Estimates from a network trained on simulations for known or invented materials (not simulated directly).

kappa-Hf9Mo4P was studied in ML-r2SCAN, where its mean sound velocity v_m equals 2.60 km s⁻¹.
Pb4ScTa3O13 [R3m] (T = 300 K) was studied in ML-r2SCAN, where its phonon thermal conductivity for a grain size of 100 nm equals 1.16 W/m·K.
Within ML-r2SCAN, Ta4GaC2P [P-6m2] is found to have a ratio of bulk modulus to shear modulus of 1.69.
Within ML-r2SCAN, Ca5Y2Zn15Pt2 [Amm2] is found to have a Fermi-level density of states of 0.505 per eV per atom.
Nb2Ir5Cu5 [C2/m] was studied in ML-r2SCAN, where its density of states at the Fermi energy including spin-orbit interaction equals 0.495 per eV per atom.
Within ML-r2SCAN, Y9Ti18Cu8Ge26 [P6/mmm] is found to have an interband imaginary permittivity ε″ at 1.5 eV of 22.8.
hexagonal TaS2 (0001) grown on cubic NiAl (110) was studied in ML-r2SCAN+rVV10, where its work function difference (TaS2 minus NiAl) equals 1.17 eV.
Within ML-r2SCAN, YMgGa3 [I4mm] is found to have a crystal density of 5.38 g/cm3.
NH4B3O5 [C2/c] was studied in ML-r2SCAN and HSE06, where its lattice contribution to the static dielectric constant equals 3.01.
Within ML-r2SCAN, La3Al3Ga [C2/m] is found to have a Fermi-level density of states of 0.580 per eV per atom.
Within ML-r2SCAN+rVV10 with HSE06 band edges, I4/mmm In(101) on P21/m V2O5(001) (remark: this method failed a lab check) is found to have a barrier height Φ_Bp of 2.52 eV.
Within ML-r2SCAN, BaCaSnAu9 [P4/mmm] is found to have a predicted band gap in the presence of spin-orbit coupling of 0.00 eV.
PuV4TeO12 [P1] was studied in ML-HSE06, where its predicted minimum vertical gap between the valence and conduction bands equals 1.80 eV.
KVO(SO4)2 [P212121] was studied in ML-r2SCAN shifted to the HSE06 gap, where its V-number equals 12.2.
Gd4Zr3O12 [P-1] was studied in ML-r2SCAN, where its maximum local moment m_max equals 6.9 Bohr magnetons.
Zr6IrZn5 [Cmmm] was studied in ML-r2SCAN, where its CIELAB lightness L* equals 79.7.